Surrogate-model predictions

crystal & symmetry & system & theory & result \\
\hline
α-quartz GeO2 & - & one S atom in place of a host O atom with an interstitial Na atom as its nearest neighbour & estimated HSE06 & binding energy of the neutral pair 0.3 eV \\
sinoite (Si2N2O) & - & Al_Si-Cr_i complex & estimated HSE06 & fixed-charge binding energy for Al_Si(-1) + Cr_i(+1) → Al_Si–Cr_i(0) 1.13 eV \\
diamond & - & Fe replacing a C atom paired with a Fe_i interstitial & ML-HSE06 & binding energy associated with Fe_C(+1) + Fe_i(+1) → Fe_C–Fe_i(+2) 1.25 eV \\
monoclinic zirconium oxide & No. 14 & complex formed by an interstitial Cu atom and an interstitial vanadium atom & estimated HSE & pair binding energy (Cuᵢ²⁺ + vanadiumᵢ³⁺ ⇌ (Cuᵢ–vanadiumᵢ)⁵⁺, positive means attraction) -0.82 eV \\
silicon & - & Ni_i defect adjacent to an extra Mn atom between lattice sites & ML-predicted HSE06 & binding energy (positive if they attract) (between neutral defects) 0.34 eV \\
fluorite CaF2 & - & single Zn atom replacing Ca adjacent to the Li-on-Ca substitution & surrogate HSE06 & binding energy of the complex formed via Li_Ca(-1) + Zn_Ca(0) → Li_Ca–Zn_Ca(-1) 0.28 eV \\
wurtzite BeO & P63mc & nearest-neighbour configuration of interstitial H and Ag on the Be sublattice & surrogate HSE06 & energy released by the reaction Ag_Be(-1) + H_i(-1) → Ag_Be–H_i(-2) -0.01 eV \\
4H-SiC & - & B in place of one Si atom paired with Te replacing a Si atom & ML-HSE06 & binding energy for B_Si(-1) + Te_Si(0) → B_Si–Te_Si(-1) 0.41 eV \\